These calculated values have been blurred a little, so none is exact.

Modelling C_Ge or C_Si at the Si<sub>0.75</sub>Ge<sub>0.25</sub>/Si(110) interface (1.19×10¹⁴ per cm²) (remark: the alloy is an ordered stand-in) with approximate r2SCAN meta-GGA, one finds that the shift in band alignment of Si<sub>0.75</sub>Ge<sub>0.25</sub> with respect to silicon is 0.0 eV.
Our approximate HSE06 hybrid DFT estimate of the band offset shift (In<sub>0.5</sub>Al<sub>0.5</sub>As − In<sub>0.5</sub>Ga<sub>0.5</sub>As) for Sb_As at the In<sub>0.5</sub>Al<sub>0.5</sub>As/In<sub>0.5</sub>Ga<sub>0.5</sub>As(001) interface (1.44×10¹⁴ per cm²) is -0.01 eV.
For Bi_As at the In<sub>0.5</sub>Al<sub>0.5</sub>As/In<sub>0.5</sub>Ga<sub>0.5</sub>As(001) interface (1.44×10¹⁴ per cm²), the band offset shift (In<sub>0.5</sub>Al<sub>0.5</sub>As − In<sub>0.5</sub>Ga<sub>0.5</sub>As) expected from approximate HSE06 hybrid DFT is about 0.0 eV.
Evaluating the shift in band alignment of Si<sub>0.5</sub>Ge<sub>0.5</sub> with respect to silicon for Sn_Ge or Sn_Si at the Si<sub>0.5</sub>Ge<sub>0.5</sub>/Si(001) interface (1.69×10¹⁴ per cm²) (remark: the alloy is an ordered stand-in) with approximate HSE06 hybrid DFT gives 0.0 eV.
